Properties predicted by machine learning for real and hypothetical materials.

With ML-DFT-PBEsol, we obtain for W4Pd5In8Hf4La5 (P-43m) a predicted Eg of 0.0 eV.
Calculations on NiZnY2Se5 (P4/ncc) with ML-r²SCAN+rVV10 yield a predicted Eg of 0.3 eV.
With ML-r²SCAN+rVV10, we obtain for LaYGa2O6 (Ibca) a predicted Eg of 3.6 eV.
Calculations on TeS (Fddd) with ML-r²SCAN+rVV10 yield a predicted Eg of 0.4 eV.